# Learned estimates of DFT results for possibly hypothetical materials

With ML-r2SCAN+rVV10, we obtain for C11H10ClN3O in P-1 (remark: without LO-TO splitting) a highest Γ-point phonon frequency of 3241 cm⁻¹.
With ML-r2SCAN with HSE06 band edges, we obtain for the Siᵢ defect in SrSiO₃ (strontium metasilicate) in P1̄, triclinic (remark: further charges may be stable) a (0/1-) CTL above the VBM of 4.79 eV.
Calculations on Cl on F's site in K2NpCu2Pd2F20 in P3 with ML-HSE06 (remark: further charges may be stable) yield a (1+/0) CTL above the VBM of 0.91 eV.
With ML-r2SCAN, from the Fermi surface, we obtain for Mn12Ga9Ge5P6Ru8 in R3 a mean plasma frequency of 1.72 eV.
Calculations on the Li_Cd defect in BeCdTe₂ in P3m1, trigonal with ML-HSE06 (remark: further charges may be stable) yield a (0/1-) CTL above the VBM of 0.08 eV.
With an ML model of a dielectric-dependent hybrid + spin-orbit coupling, we obtain for β-Ga₂O₃/β-Al₀.₅In₀.₅GaO₃, strained to β-In₀.₂₅Ga₁.₇₅O₃ (010) (remark: this method failed a lab check) a valence-band edge of β-Ga₂O₃ above that of β-Al₀.₅In₀.₅GaO₃ of -0.16 eV.
Calculations on β-Al₀.₂₅Ga₁.₇₅O₃/β-Ga₂S₃, strained to β-Ga₂O₃ (010) with an ML model of a dielectric-dependent hybrid + spin-orbit coupling (remark: this method failed a lab check) yield a valence-band edge of β-Al₀.₂₅Ga₁.₇₅O₃ above that of β-Ga₂S₃ of -0.16 eV.
Calculations on Te₄AsB in P4/mmm, tetragonal with ML-r2SCAN+rVV10 yield a bulk modulus K of 51.4 GPa.